Cs5TlPb8 (01-12) (R-3m), from the bulk band edges by ML-HSE06 -> ionization potential 2.28 eV
MoF4 (P42/mnm) by ML-r²SCAN+U -> electron effective mass 8.3 m_e
a-W14.9K7.6P7.6Na1.6O68.3 by ML-r²SCAN with HSE06's shift (remark: a learned potential made the glass; this method failed a lab check) -> estimated Tauc gap 4.41 eV
K3MgF5 (I4/mcm) by ML-r²SCAN -> electronic permittivity by r2SCAN 1.88